Estimated by a model fitted to DFT

{"compound": "4H-SiC", "system": "single La atom replacing C paired with Se substituting for Si at nearest-neighbour distance", "method": "ML-predicted HSE06", "remark": "shallow levels aren't counted", "ε(+4/+3) above the valence band maximum [eV]": 0.07}
{"compound": "hexagonal GaN", "system": "complex of Te at a site normally held by N and Y occupying one Ga site at nearest-neighbour separation", "method": "ML-predicted HSE06", "remark": "shallow levels aren't counted", "energy of the +2/+1 transition above the valence band top [eV]": 0.37}
{"compound": "polar orthorhombic HfO2", "system": "interstitial Cu atom with one Re atom in place of a host Hf atom as its nearest neighbour", "method": "ML-estimated HSE06", "binding energy (positive if they attract) (Fermi level at mid-gap) [eV]": 0.32}
{"compound": "Al2O3", "system": "-1 state of As_O + V_O complex, θ-phase", "method": "surrogate r2SCAN", "long-range migration barrier [eV]": 4.12}